Predictions of a model fitted to DFT for known or invented materials (not first-principles results):

Crystal & Symmetry & System & Method & Remark & Result \\
\hline
C26H28O2S4 & P-1, No. 2 & - & ML-r2SCAN+rVV10 & - & bulk modulus B 11 GPa \\
LaCu4Zn & F-43m & - & ML-r2SCAN & - & shear modulus μ 29 GPa \\
Cs3Lu2ZnHgF13 & Fm-3m, No. 225 & - & ML-r2SCAN & without LO-TO splitting & top zone-centre optical mode 524 cm^-1 \\
NaBaGeTaO6 & F-43m, No. 216 & vacancy on the Ba sublattice & ML-HSE06 & further charges may be stable & (-/0) charge transition level above the VBM 0.6 eV \\
potassium bismuth sulfide K3BiS3 & P2_13, No. 198 & - & ML-HSE06 & - & optical permittivity ε_opt 3.8 \\
In4Sb3Se & I-42m, No. 121 & - & ML-r2SCAN+rVV10 & - & ΔE_f -0.2 eV per atom \\
ML PtSe2 contacted by Sn (101) & - & - & ML-r2SCAN+rVV10 with HSE06 band edges & this method failed a lab check & electron Schottky barrier 0.7 eV \\
copper niobium oxide Cu3Nb7O19 & R-3c, No. 167 & - & an ML model of an optimally tuned hybrid with spin-orbit coupling & - & estimated band gap E_g 1.9 eV \\